Within ML-r²SCAN+U, Cu3PO4 [P-43n] (at 300 K) is found to have a lattice thermal conductivity without isotope scattering of 1.2 W/(m K).
Within ML-DFT-r2SCAN, BaCaGeO4 [P4_122] (evaluated at temperature T = 300 K) is found to have a lattice thermal conductivity without isotope scattering of 2.3 W/(m K).